Properties predicted by machine learning:

| formula | space group | case | method | remark | result |
|---|---|---|---|---|---|
| Mg4GaSn intermetallic | P4/mmm | - | ML-r²SCAN | - | plasma frequency 4.16 eV |
| Sb(0001) bonded to BeO(11−20) (wurtzite structure) | - | - | ML-r2SCAN+rVV10 with HSE06 band edges | - | electron barrier 5.37 eV |
| ScIn3 deposited on ZnSe(001) | - | - | ML-r²SCAN | - | interface energy -0.27 J/m² |
| lanthanum yttrium nickel germanide (La7YNi2Ge6) | P1 | (Ge_Y + Y_Ge) defect complex, charge: 0 | ML-r²SCAN | - | energy to exchange two nearby atoms 3.12 eV |
| TaPt2 intermetallic | Pnma | (Pt_Ta + Ta_Pt) defect complex, charge: 0 | ML-r²SCAN | - | energy to exchange two nearby atoms 2.35 eV |
| magnesium zinc molybdenum nitride (Mg2ZnMoN4) | Pmn21 | - | ML-r²SCAN | - | mean linear thermal expansion at 300 K 5.6 ppm/K |
| fluorite-type MgH2(111)/Lu2SiO5(11-1) Schottky contact | - | - | ML-r2SCAN+rVV10 with HSE06 band edges | this method failed a lab check | electron barrier 2.07 eV |
| NiSi2(110)–single-layer GaS interface | - | - | ML-r2SCAN+rVV10 | - | unrelaxed work of separation 0.31 J/m² |